Estimates, from a fitted model

For each compound: ML-estimated volume per atom [Å³]; ML-estimated formation energy [eV/atom]; ML-estimated characteristic Debye temperature [K]; ML-estimated melting point [K]; ML-estimated modulus of compression [gigapascals]
NaPdB$_4$O$_6$F$_3$ = 11.2, -2.48, 440, 980, 58
H$_2$SiClF = 17.9, -1.11, 180, 200, 6.3
Cu$_2$ScO$_4$ = 10.1, -1.88, 520, 1600, 166
Sm2TiO5 = 14.2, -3.69, 440, 2300, 137
CsCoBr3 = 31, -1.31, 130, 810, 15.8
SbMnS$_2$I = 25, -0.60, 190, 930, 30.7
GeAgNO (space group R3m, #160) = 14.3, -0.55, 300, 1200, 74
Rb$_2$P$_4$Zn$_4$O$_{15}$ = 15.0, -2.43, 330, 1200, 36.6